Crystal & Method & Result \\
\hline
hexagonal MoTe$_2$ (0001) with a cubic CdS (100) overlayer & ML-r2SCAN+rVV10 with HSE06 band edges & ΔE$_v$ (CdS relative to MoTe$_2$) -0.5 eV \\
I4/mmm Sr2ZnN2(110) on P-1 Mg2V2O7(001) & ML-r2SCAN+rVV10 with HSE06 band edges & ΔE$_v$ (Sr$_2$ZnN$_2$ relative to Mg$_2$V$_2$O$_7$) 3.1 eV \\